{"formula": "Pt3AuB", "sg": "P-62m, hexagonal", "xc": "ML-r2SCAN", "ρ(300 K) [μΩ·cm]": 12.0}
{"formula": "VIr on O-terminated diamond(001)", "xc": "ML-r²SCAN with HSE06 band edges", "remark": "this method failed a lab check", "n-type Schottky barrier height [eV]": 3.23}
{"formula": "amorphous nickel-tungsten-silicon-phosphorus (65 at.% Ni, 10 at.% W, 5 at.% Si and 20 at.% P)", "xc": "ML-r2SCAN", "remark": "a learned potential made the glass", "energy of formation ΔEf [eV atom⁻¹]": -0.27}
{"formula": "scandium monoxide (ScO)", "sg": "Pmmn, orthorhombic", "xc": "ML-r2SCAN", "ρ(300 K) [μΩ·cm]": 42.2}